Al₂CaO₄ (P2₁) | ML-DD-r2SCANH with spin-orbit coupling | estimated E_gap 8.26 eV
Zr₄GeC₂Sb (P-6m2) | ML-HSE06 hybrid DFT | estimated E_gap 0.00 eV
Ca₆Te₃SeS₂ (C2/m) | ML-HSE06 hybrid DFT | estimated E_gap 2.23 eV
Ca8Zn9Cu9O34 (C222) | ML-HSE06 hybrid DFT | estimated E_gap 0.00 eV
ZnMnTiS4 (Imma) | ML-HSE06 hybrid DFT | estimated E_gap 0.00 eV
USrBaCs₂Se₆ (I-42m) | ML-HSE06 hybrid DFT | estimated E_gap 1.67 eV
MnPt3Se6 (Immm) | ML-HSE06 hybrid DFT | estimated E_gap 0.00 eV
La3In5O12 (Ia-3d) | ML-HSE06 hybrid DFT | estimated E_gap 3.61 eV
In₉Sr₆Ba₂N₇ (Ibam) | ML-HSE06 hybrid DFT | estimated E_gap 0.00 eV
B₂Sb₄Te₃S₆ (Pnma) | ML-HSE06 hybrid DFT | estimated E_gap 1.20 eV
Sn₁₂ZnBa₃O₁₆ (Pmc2₁) | ML-HSE06 hybrid DFT | estimated E_gap 2.08 eV
Cd₂CaTe₃ (Cc) | ML-HSE06 hybrid DFT | estimated E_gap 2.38 eV
ZnGaCN₃ (P-42₁m) | ML-HSE06 hybrid DFT | estimated E_gap 3.55 eV
SmLiSe₂ (I4₁/amd) | ML-HSE06 hybrid DFT (remark: 4f levels left out) | estimated E_gap 2.23 eV
AlSr₂H₇ (C2/c) | ML-HSE06 hybrid DFT | estimated E_gap 4.20 eV
H₅BNCl (Cmc2₁) | ML-HSE06 hybrid DFT | estimated E_gap 7.21 eV
Sc₂₃GdSi₆O₄₈ (Pm) | ML-PBE0 | estimated E_gap 6.44 eV
TaBa₃F₁₁ (Cmc2₁) | ML-HSE06 hybrid DFT | estimated E_gap 7.01 eV
Ta₂O₅ (Cm) | ML-HSE06 hybrid DFT | estimated E_gap 4.53 eV
W₃GeS₅ (Cmc2₁) | ML-HSE06+D3 | estimated E_gap 1.14 eV
In₃₁SbTe₃₂Se₁₆ (Cm) | ML-HSEsol | estimated E_gap 1.53 eV
Ge2HfS4 (P21/c) | ML-HSE06 hybrid DFT | estimated E_gap 1.75 eV
CeSrRb₂Se₄ (Fmm2) | ML-HSE06 hybrid DFT | estimated E_gap 1.77 eV
Bi₄Ba₄S₁₁ (Pnnm) | ML-HSE06 hybrid DFT | estimated E_gap 1.80 eV